Surrogate-model predictions

{"compound": "tetragonal WSi2(101) grown on MAX-phase V2GaC(0001)", "method": "surrogate r²SCAN+rVV10", "separation work [J/m^2]": 4.58}
{"compound": "Im-3 IrSb3(110) on F-43m BAs(110)", "method": "surrogate r²SCAN+rVV10", "separation work [J/m^2]": 1.56}